Task: estimate the ML-r2SCAN result for CoRh$_{3}$Ga$_{2}$ [P4/mmm, tetragonal].
Answer: mean sound speed 3.30 km/s

Q: What does ML-r2SCAN give for Sr$_{2}$CrSn$_{3}$ [Cm, monoclinic]?
A: The mean sound speed is 2.35 km/s.

Q: What does ML-r2SCAN give for Sc$_{6}$Zn$_{3}$Sn$_{4}$Pt$_{3}$Au [Pnma, orthorhombic]?
A: The mean sound speed is 2.71 km/s.

Q: What does ML-r2SCAN give for La$_{2}$Pt$_{4}$ZnTa$_{3}$ [P$\bar{4}$m2, tetragonal]?
A: The mean sound speed is 1.85 km/s.

Q: What does ML-r2SCAN give for Ti$_{3}$Al$_{3}$Co$_{2}$Cu$_{3}$Pd$_{3}$ [P2, monoclinic]?
A: The mean sound speed is 3.32 km/s.

Task: estimate the ML-r2SCAN result for BaIrAl$_{11}$ [C2/m, monoclinic].
Answer: mean sound speed 3.64 km/s

Task: estimate the ML-r2SCAN result for ZrTiC2 [P-4].
Answer: mean sound speed 5.86 km/s

Q: What does ML-r2SCAN give for V2CuGe [P31m]?
A: The mean sound speed is 3.19 km/s.

Q: What does ML-r2SCAN give for Sc4AuSn3 [P4/mmm]?
A: The mean sound speed is 2.56 km/s.

Q: What does ML-r2SCAN give for TiSnSi [P4/nmm, tetragonal]?
A: The mean sound speed is 3.35 km/s.

Task: estimate the ML-r2SCAN result for Hf$_{7}$IrO$_{16}$ [P$\bar{1}$, triclinic].
Answer: mean sound speed 3.38 km/s

Task: estimate the ML-r2SCAN+rVV10 result for SeO [Pca21].
Answer: mean sound speed 1.67 km/s

Q: What does ML-r2SCAN give for Hf2ON2 [P1]?
A: The mean sound speed is 3.61 km/s.

Q: What does ML-r2SCAN give for HfScIn$_{3}$Ag$_{2}$Bi [I$\bar{4}$2m, tetragonal]?
A: The mean sound speed is 2.01 km/s.

Q: What does ML-r2SCAN give for Y3GaS6 [Cmc21]?
A: The mean sound speed is 3.31 km/s.

Q: What does ML-r2SCAN give for Y$_{5}$Ga$_{4}$ [P2$_{1}$/c, monoclinic]?
A: The mean sound speed is 3.01 km/s.